Predictions of a model fitted to DFT for possibly hypothetical materials (not calculations).

formula	method	remark	result
BaAgSb(10-12) with a Rb2HgO2(001) overlayer, coincidence cell 3	ML-r2SCAN+rVV10 with HSE06 band edges	-	VBO (Rb2HgO2 relative to BaAgSb) -2.80 eV
Cs2SnCl6(110) with a Rb3AuO(110) overlayer	ML-r2SCAN+rVV10 with HSE06 band edges	-	VBO (Rb3AuO relative to Cs2SnCl6) 3.12 eV
cubic ZnS(110) with a Ca4Sb2O(001) overlayer, coincidence cell 2	ML-r2SCAN+rVV10 with HSE06 band edges	-	VBO (Ca4Sb2O relative to ZnS) 1.97 eV
AgAlTe2(110) with a CuAlSe2(110) overlayer	ML-r2SCAN+rVV10 with HSE06 band edges	-	VBO (CuAlSe2 relative to AgAlTe2) -0.22 eV
trigonal GeO2(10-11) with a NdAlO3(10-14) overlayer	ML-r2SCAN+rVV10 with HSE06 band edges	4f levels left out	VBO (NdAlO3 relative to GeO2) 1.48 eV
As2Te3(100) with a CdTe(111)B overlayer	ML-r2SCAN+rVV10 with HSE06 band edges	-	VBO (CdTe relative to As2Te3) 0.15 eV
SrP(10-10) with a Bi2O2Se(103) overlayer, coincidence cell 2	ML-r2SCAN+rVV10 with HSE06 band edges	-	VBO (Bi2O2Se relative to SrP) -1.11 eV
KrF2(112) with a KTaO3(110) overlayer	ML-r2SCAN+rVV10 with HSE06 band edges	-	VBO (KTaO3 relative to KrF2) 1.16 eV
SrSe(100) with a NaI(100) overlayer, coincidence cell 2	ML-r2SCAN+rVV10 with HSE06 band edges	-	VBO (NaI relative to SrSe) -0.95 eV
PbClF(001) with a hexagonal CdSe(10-10) overlayer	ML-r2SCAN+rVV10 with HSE06 band edges	-	VBO (CdSe relative to PbClF) 1.94 eV
Sm2O2S(01-11) with a SiO2(101) [P4_12_12] overlayer	ML-r2SCAN+rVV10 with HSE06 band edges	4f levels left out	VBO (SiO2 relative to Sm2O2S) -2.42 eV
Xe(110) with a Ba3As2O8(01-12) overlayer	ML-r2SCAN+rVV10 with HSE06 band edges	-	VBO (Ba3As2O8 relative to Xe) 1.05 eV
SrHBr(001) with an IrF3(10-11) overlayer	ML-r2SCAN+rVV10 with HSE06 band edges	-	VBO (IrF3 relative to SrHBr) 0.53 eV
KLuS2(0001) with a CaMoO4(101) overlayer	ML-r2SCAN+rVV10 with HSE06 band edges	-	VBO (CaMoO4 relative to KLuS2) -2.86 eV
Sr2PdO3(101) with an OsSi(100) overlayer	ML-r2SCAN+rVV10 with HSE06 band edges	-	VBO (OsSi relative to Sr2PdO3) 1.34 eV
Fm-3m LiF(100) on P3121 Te(10-10), fit 2	ML-r2SCAN+rVV10 with HSE06 band edges	-	VBO (LiF relative to Te) -4.83 eV
Fm-3m PbF2(111) on I-4 BAsO4(100)	ML-r2SCAN+rVV10 with HSE06 band edges	-	VBO (PbF2 relative to BAsO4) 3.37 eV
Ho2O2Se(01-11) with an AgLaOS(001) overlayer	ML-r2SCAN+rVV10 with HSE06 band edges	4f levels left out	VBO (AgLaOS relative to Ho2O2Se) 0.37 eV
I41/amd BaCu2O2(001) on I4/mmm Ba2ZrO4(001), fit 2	ML-r2SCAN+rVV10 with HSE06 band edges	-	VBO (BaCu2O2 relative to Ba2ZrO4) 1.30 eV
I4/mmm OsAl2(001) on Fm-3m Rb2TeCl6(110)	ML-r2SCAN+rVV10 with HSE06 band edges	-	VBO (OsAl2 relative to Rb2TeCl6) 1.64 eV
Bi2O3(10-1) with a CeO2(111) overlayer	ML-r2SCAN+rVV10 with HSE06 band edges	-	VBO (CeO2 relative to Bi2O3) -1.35 eV
Li2Se(110) with a Si3Ge(112) [diamond structure (110)] overlayer, coincidence cell 2	ML-r2SCAN+rVV10 with HSE06 band edges	-	VBO (Si3Ge relative to Li2Se) 2.16 eV
Cu3TaTe4(100) with an Y2GeO5(10-1) overlayer	ML-r2SCAN+rVV10 with HSE06 band edges	-	VBO (Y2GeO5 relative to Cu3TaTe4) -3.11 eV
Pnma CuSbS2(001) on P42/mnm GeO2(101)	ML-r2SCAN+rVV10 with HSE06 band edges	-	VBO (CuSbS2 relative to GeO2) 2.63 eV